Surrogate-model predictions

Compound	Theory	Remark	Work per unit area to separate the interface into two free surfaces [J/m^2]
cubic Cu (110)/cubic Ac (111) interface	ML-estimated r²SCAN+rVV10	-	2.79
hexagonal MoC (10-10)/orthorhombic SrTa2O6 (100) interface	ML-estimated r²SCAN+rVV10	this method failed a lab check: work of separation	0.77